# Output of a DFT surrogate

When monoclinic manganese iron cyclotetraphosphate [C2/c, no. 15] is calculated with ML-r²SCAN+U (remark: without LO-TO splitting), the highest zone-center phonon is 1322 cm⁻¹.
When triclinic PrZn$_2$BiSe$_2$O$_3$ [P$\bar{1}$, no. 2] is calculated with ML-r²SCAN (remark: without LO-TO splitting), the highest zone-center phonon is 560 cm⁻¹.
When orthorhombic Er$_2$SiO$_4$Se [Cmce, no. 64] is calculated with ML-r²SCAN (remark: without LO-TO splitting), the highest zone-center phonon is 1012 cm⁻¹.
When hexagonal BaSnGe$_3$O$_9$ [P$\bar{6}$c2, no. 188] is calculated with ML-r²SCANh (remark: without LO-TO splitting), the highest zone-center phonon is 932 cm⁻¹.
When orthorhombic Cs$_7$NaC$_8$SeS$_7$N$_8$ [Pnma, no. 62] is calculated with ML-r²SCAN+rVV10 (remark: without LO-TO splitting), the highest zone-center phonon is 2058 cm⁻¹.
We ran ML-r²SCAN+rVV10 on orthorhombic MgC$_2$O$_4$·2H$_2$O (remark: without LO-TO splitting) and found that its highest zone-center phonon is 3537 cm⁻¹.
We ran ML-r²SCAN+rVV10 on monoclinic Ni$_2$ZrTe$_6$ (nickel zirconium telluride) [C2/m, no. 12] (remark: without LO-TO splitting) and found that its highest zone-center phonon is 230 cm⁻¹.
When NaNbAg2S2O10 [R32] is calculated with ML-r²SCANh (remark: without LO-TO splitting), the highest zone-center phonon is 1201 cm⁻¹.